cubic Ge$_{28}$In$_4$C$_{31}$ (#215) / ML-DD-RSH-CAM / estimated band gap: 2.18 eV
orthorhombic Li$_2$La$_2$Sc$_2$S$_7$ (#62) / ML-GW (G0W0 from HSE06) / estimated band gap: 3.02 eV
hexagonal K$_3$InF$_6$ (#193) / ML-DD-RSH-CAM with spin-orbit coupling / estimated band gap: 11.26 eV
Hg2BMoO6 (I4/mmm, No. 139) / ML-HSE06 / estimated band gap: 1.43 eV
Hf4H11C4N5 (P-1) / ML-GW (G0W0 from r2SCAN) / estimated band gap: 3.25 eV
tetragonal Y$_2$Cd$_5$O$_8$ (#78) / ML-HSE06 / estimated band gap: 2.07 eV
monoclinic LaSn$_3$SbW$_3$O$_{16}$ (#8) / ML-HSE06 / estimated band gap: 3.73 eV
triclinic Tm$_2$Hf$_3$Sc$_4$C$_3$O$_6$ (#1) / ML-HSE06 (remark: 4f levels left out) / estimated band gap: 0.00 eV
Ge2H6ClN3OS (P21/c) / ML-HSE06 / estimated band gap: 4.59 eV
tetragonal Tl$_2$CuAsSe$_4$ (#82) / ML-HSE06 / estimated band gap: 1.01 eV
monoclinic Tl$_2$Se$_3$ (#15) / ML-HSE06 / estimated band gap: 1.04 eV
orthorhombic BaMg$_2$BeSiO$_8$ (#62) / an ML model of an optimally tuned hybrid / estimated band gap: 7.70 eV